# Values estimated by a neural network for possibly hypothetical materials (not simulated directly)

ML-r2SCAN+U predicts that CaGd₂O₄ (space group Imma, no. 74) has a bulk modulus of 120 GPa.

ML-DFT (r2SCAN) gives Sr₃Sn₂O₅F₄ (space group I4/mmm, no. 139) a hole eff. mass of 1.56 m_0.

ML-DD-RSH-CAM predicts that Mo on Ta's site in Li8TaP7O24 (space group R3) (remark: further charges may be stable) has an E(0/−) - E_VBM of 4.97 eV.

ML-r2SCAN+rVV10 gives amorphous TiTaBNaOx (Ti:Ta:B:Na = 41:39:14:6) (remark: a learned potential made the glass) a Young's modulus of 91 GPa.

ML-r2SCAN+U and HSE06 gives Cu₃Pt₂O₅ (space group P4₂/m, no. 84) an optical permittivity ε_opt of 6.77.

ML-DFT (r2SCAN) predicts that MgNdGaO₄ (space group P3̄1m, no. 162) has an optical permittivity ε_opt of 3.80.

ML-r2SCAN and r2SCAN+rVV10 predicts that Ag₂In₂GeSe₆ (space group Cc, no. 9) has a static ε_r of 11.2.

ML-r2SCAN+rVV10 gives bilayer (IO)₂SO₄ (remark: this method failed a lab check) a work of separation of 0.266 J m⁻².

ML-r2SCAN+rVV10 gives amorphous Ti–Sb–Te–Se (32 at.% Ti, 20 at.% Sb, 6 at.% Te and 42 at.% Se) (remark: a learned potential made the glass) a Young's modulus of 42.0 GPa.

ML-r2SCAN with HSE06 band edges predicts that interstitial H in Ba2CaCrN4 (space group Pmmn) (in the growth that favours it most) (remark: further charges may be stable) has a formation energy with the Fermi level at midgap of 0.27 eV.

ML-DFT (r2SCAN) gives barium in gold at 850 K a ΔG_seg (bulk → GB) of -1.58 eV.

ML-DFT (r2SCAN) gives the (100) surface of SrIrO3 (space group Cmmm) an electron work function of 3.92 eV.

ML-hybrid DFT (HSE06) predicts that amorphous As51Al33La16 oxynitride with 18% N (remark: a learned potential made the glass) has a predicted band gap E_g including band-tail states of 4.01 eV.

ML-r2SCAN+rVV10 predicts that an isolated Mo solute atom in Pd (palladium) (space group R3̄m, no. 166) has a solution energy relative to the elemental solute of -0.55 eV.

ML-DFT (r2SCAN) predicts that the (303̄1) face of K₇Co₁₄Si₅Se₂₀ (space group P6̄m2, no. 187) has a specific surface energy of 0.37 J m⁻².

ML-r2SCAN+rVV10 gives K₂Mg₂SbP (space group P1̄, no. 2) a hole eff. mass of 1.00 m_0.